The following values are all machine-learning estimates of the named functional's results, rather than calculations or measurements. Some random noise has been added.

Our ML-r²SCAN estimate of the best-site segregation energy (interface minus semiconductor interior) for the Mo_i defect at the interface between BaSi and Si (001) (remark: an idealized interface) is -1.0 eV.
In this work, the separation energy per unit area (after relaxation, impurity kept on the side that minimizes the energy) for the Ir (111)/TiN (110) boundary decorated with 5.5e14 N atoms per square centimetre (remark: not checked against measurements) at the ML-r²SCAN level is 2.4 J m⁻².
The ML-HSE functional places the Eb for neutral pair from neutral constituents (positive = bound) for a complex of a La atom occupying an In lattice site and an Au interstitial defect in bixbyite indium(III) oxide at 0.60 eV.
In this work, the minimum segregation energy (interface minus semiconductor interior, at the most favourable site) for a single N interstitial at the junction of ZrC and SiGe (001) (remark: an idealized interface) at the ML-r²SCAN level is about -2.16 eV.
[ML-r²SCAN] The bulk-to-interface segregation energy for a single Ge atom replacing Si at the interface of Si (001) with an overlayer of La5Si3 (remark: an idealized interface) is -0.36 eV.
Going by ML-r²SCAN, the impurity-modified work of separation for the Ni (111)/KTaO3 (110) stack with Cl at a dose of 1.0e15 cm^-2 between the layers (remark: not checked against measurements) should be 0.20 J m⁻².
